Read every value below as a machine-learned estimate of what the stated method would give, not as a calculation or measurement. Some random noise has been added.

Note on a complex of substitutional Mo and interstitial S in diamond-cubic Ge (Fd3̄m): binding energy (positive if they attract) (between neutral defects) with ML-estimated HSE is 1.2 eV.
ML-estimated HSE puts the binding energy (positive if they attract) (between neutral defects) for Si_Ge–Cu_Ge in Ge at about 0.00 eV.
Based on ML-estimated r2SCAN+rVV10, the relaxed adhesion energy (work per area to split the interface, minimized over which surface keeps the impurity) for silica(110) (rutile structure) covered first with 1.3e15 F atoms per square centimetre and then with bismuth(0001) (remark: this method failed a lab check: a work of adhesion's change between two substrates) is estimated at 1.3 J m⁻².
In this work, the relaxed separation energy per unit area for the nickel monoaluminide (110)/Sc-terminated scandium diboride (11-21) (aluminium diboride type) boundary decorated with C at a coverage of 0.14 ML (remark: not checked against measurements) at the ML-estimated r²SCAN level is 1.9 J m⁻².
The value we adopt for the ML-estimated HSE association energy (neutral defects, isolated defects minus complex) of an O vacancy complexed with an As dopant on a Ge site in α-quartz GeO2 (P3_121, No. 152) is 1.50 eV.
Within ML-estimated HSE, the pair binding energy (> 0 is attractive) for neutral defects for Pd incorporated on the Sn sublattice next to As incorporated on the O sublattice in rutile SnO2 (P4_2/mnm, #136) comes to about 1.67 eV.
The table lists the ML-estimated r²SCAN bulk-to-interface segregation energy for an extra S atom between lattice sites at the interface between ScRu and silicon(100) (remark: an idealized interface) as -2.7 eV.
